Surrogate-model predictions

formula  functional  remark  work of separation per unit area [J m⁻²]
film of Pm(0001) on ZrSi2(001)  surrogate r²SCAN+rVV10  -  2.7
film of OsAl2(001) on ScF3(110)  surrogate r²SCAN+rVV10  -  0.7
film of ThTe(110) on CdP2(100)  surrogate r²SCAN+rVV10  this method failed a lab check: work of separation  1.2
film of PtSn2(110) on CuAlSe2(110)  surrogate r²SCAN+rVV10  this method failed a lab check: work of separation  0.6
film of NiTe2(0001) on Nb3S4(10-10)  surrogate r²SCAN+rVV10  -  1.3
film of MgGeAs2(001) on rhombohedral CuAlO2(01-12)  surrogate r²SCAN+rVV10  -  1
Pm-3m Sr3SnO(100) on I-42d AgGaS2(101)  surrogate r²SCAN+rVV10  this method failed a lab check: work of separation  1.6
film of Ni3Sn4(100) on AuZn(111)  surrogate r²SCAN+rVV10  -  2.5